ML estimates (not first-principles results)

Na₂Hg₃As₂W₆O₂₆ (#63) by ML-r²SCAN shifted to the HSE06 gap → birefringence Δn at 589 nm 0.17